Estimated by a model fitted to DFT

Calculations on I4/mcm Ni2B(110) on Im-3m Fe(100) with surrogate r2SCAN+rVV10 yield a work of separation of 3.92 J/m².
Calculations on hexagonal TiSe(10-10) deposited on hexagonal CdSe(10-10) with surrogate r2SCAN+rVV10 (remark: this method failed a lab check: work of separation) yield a work of separation of 0.56 J/m².
With surrogate r2SCAN+rVV10, we obtain for cubic CoSi(110) deposited on monoclinic Sr2B2O5(001) (remark: this method failed a lab check: work of separation) a work of separation of 0.82 J/m².
Calculations on W(110) [Im-3m] deposited on cubic Tl2PtCl6(110) with surrogate r2SCAN+rVV10 (remark: this method failed a lab check: work of separation) yield a work of separation of 1.07 J/m².